A fitted model's guesses for known or invented materials

Q: What does ML-r2SCAN give for Ca₂NBr (No. 227)?
A: The mean electron effective mass is 0.58 electron masses.

Task: estimate the ML-r2SCAN+rVV10 result for Cmcm YSi(010) on P42/m La2Pd2O5(110) (remark: this method failed a lab check).
Answer: work of separation 2.71 J/m²

Q: What does ML-r2SCAN give for NdCoSi (No. 198)?
A: The bulk modulus is 105 GPa.

Task: estimate the ML-r2SCAN+rVV10 with HSE06 band edges result for hexagonal LaSeF(101̄0) on a monoclinic Ca₃WO₆(101̄) substrate.
Answer: valence offset (film less substrate) 2.01 eV

Task: estimate the ML-r2SCAN result for a HfB₂ contact on ZnSe(001).
Answer: interface energy 1.12 J/m²

Q: What does ML-r2SCAN+rVV10 with HSE06 band edges give for monolayer α-In2Se3 (tetrahedral In down) on WSi2(110) (remark: this method failed a lab check)?
A: The electron barrier is 0.15 eV.

Task: estimate the ML model of a dielectric-dependent hybrid+SOC result for β-Ga₀.₇₅Al₁.₂₅O₃/β-Al₂O₃ (substrate: β-In₀.₂₅Ga₁.₇₅O₃(010)) (remark: this method failed a lab check).
Answer: hole barrier from the first layer into the second 0.09 eV

Task: estimate the ML-r2SCAN result for the a-SiO₂/a-HfO₂ interface with Ti–Sn oxide interlayer (cation ratio 75:25) (remark: a learned potential made the glass; this method failed a lab check; the HfO2 is largely crystalline).
Answer: threshold shift -0.130 V